Provenance: each value below was estimated by a machine-learned model emulating the named method, and none was calculated or measured. Some random noise has been added.

The predicted neutral-interstitial binding energy for the C interstitial trapped by a vacancy whose nearest neighbours include two Be in silicon, using ML-estimated HSE06, is 4.69 eV.
The pair binding energy (neutral charge states, negative if unbound) that ML-estimated HSE06 assigns to a pair of adjacent defects in SiGe, ordered as zinc blende (the real alloy is random) comprising an extra Au atom between lattice sites and Sb occupying one Si site is 0.8 eV.
The ML-estimated HSE06 binding energy of the added interstitial for the defect in germanium made by adding one W atom in an interstitial position to a vacancy with two Sn on neighbouring lattice sites (remark: all defects neutral) is about 2.23 eV.
For a complex of one vacancy and three B and one Be on adjoining lattice sites in silicon, the full dissociation energy (cost of separating the cluster into a vacancy and individual dopants, all neutral) expected from ML-estimated HSE06 is 3.44 eV.
The ML-estimated HSE06 value of the pair binding energy (neutral charge states, negative if unbound) for one Co atom in place of a host Ge atom adjacent to the Fe interstitial in SiGe (F-43m) is 1.7 eV.
Evaluating the pair dissociation energy (energy needed to split the neutral pair into isolated neutral defects) for SiGe, ordered as zinc blende (the real alloy is random) with the Nb_i defect sitting right next to the Ru_i defect with ML-estimated HSE06 gives about 1.17 eV.
When a defect pair in silicon with Hf on a host lattice site next to a single Mo interstitial is treated with ML-estimated HSE06, the association energy (energy released on pairing, with all species neutral) is 1.3 eV.
